compound, space group, system, functional, remark, result
triclinic Sn2TeS, P1, -, ML-r2SCAN+rVV10, -, electron band mass 0.3 m_e
trigonal cadmium vanadium oxide CdV2O6, P-3, -, ML-r2SCAN, -, electronic dielectric permittivity εel (r2SCAN meta-GGA) 6.0
solid solution of indium in ruthenium at a temperature of 450 K, -, -, ML-r2SCAN, -, free energy of solute segregation to grain boundaries -0.7 eV
Rh(001)/MgGa2O4(001), -, -, ML-r2SCAN+rVV10 with HSE06 band edges, -, n-type Schottky barrier height 1.9 eV
Ba(110)/CaWO4(001), -, -, ML-r2SCAN+rVV10 with HSE06 band edges, -, n-type Schottky barrier height 0.5 eV
(121) tetragonal Rb10Te4Se surface, I4/m, -, ML-r2SCAN+rVV10, -, E_surf 0.3 J m-2
Au(100)/monolayer SnSe contact, -, -, ML-r2SCAN+rVV10, -, unrelaxed interfacial cleavage energy 1.0 J m-2
(001) orthorhombic potassium telluride K2Te3 surface, Pnma, -, ML-r2SCAN, -, E_surf 0.2 J m-2
CaAl2SnP4, I-42m, (110) surface, ML-r2SCAN+rVV10, -, VBM depth below vacuum 5.3 eV
ScB2 in contact with AlN(0001), -, -, ML-r2SCAN, -, interfacial energy γ 1.5 J m-2
Co3W on top of ZrO2, -, -, ML-r2SCAN, a learned potential made the glass, work of separation with slabs frozen at the interface geometry 2.4 J m-2
"glassy MgSiOxNy (Mg:Si = 60:40, O:N = 89:11)", -, -, ML-r2SCAN, a learned potential made the glass, estimated bandgap with tail states 3.5 eV
triclinic C2H4ScAgO5, P-1, -, ML-r2SCAN+rVV10, -, rigidity modulus 13 GPa
Cs2GeO2, P-1, -, ML-r2SCAN, -, electronic dielectric permittivity εel (r2SCAN meta-GGA) 3.5
two-layer NbPd2Te3 slab, -, -, ML-r2SCAN+rVV10, this method failed a lab check, W_sep 0.38 J m-2
(110) cubic Al8SbAs7 surface, F-43m, -, ML-r2SCAN, -, E_surf 0.8 J m-2
"SrSnO3/BaZr0.5Ge0.5O3 heterostructure, (001) orientation, at the in-plane lattice constant of SrZr0.5Sn0.5O3", -, -, an ML model of a dielectric-dependent hybrid + SOC, this method failed a lab check, band offset CBM(BaZr0.5Ge0.5O3) − CBM(SrSnO3) 2.2 eV
Zn2Ga3Al, P21/m, -, ML-r2SCAN, -, bare plasma frequency ωpl 8.1 eV
Cd3BeSe4, I-42m, -, ML-r2SCAN, -, electronic dielectric permittivity εel (r2SCAN meta-GGA) 6.3
hexagonal Zr, P63/mmc, dilute limit of W doping, ML-r2SCAN, -, dissolution energy from the elemental solute 1.4 eV
Ca3SiO, Pnma, "F on O's site, in the growth that favours it most", ML-r2SCAN with HSE06 band edges, further charges may be stable, defect formation energy E^f for a mid-gap Fermi level 0.6 eV
Sr3Rh2O5S, P4/mmm, "Sr migration by the vacancy mechanism, charge: 2, path: the easiest", ML-HSE06 on a learned potential's paths, -, E_mig 1.6 eV
Hf3Rh5 in contact with Si(001), -, -, ML-r2SCAN, -, interfacial energy γ 0.2 J m-2
"P63mc GaN(10-10) on I-42d CdSnAs2(110), fit 3", -, -, ML-r2SCAN+rVV10, this method failed a lab check, ideal work of separation 1.2 J m-2